| Compound | Symmetry | System | Method | Ionization potential [eV] |
|---|---|---|---|---|
| CaTiO3 | P21/c, #14 | (112) facet | ML-r²SCAN | 6.61 |